Surrogate-model predictions

formula; method; interface separation energy [J m⁻²]
LaScO₃(100)/ScVO₄(101) stack; ML-r2SCAN+rVV10; 1.5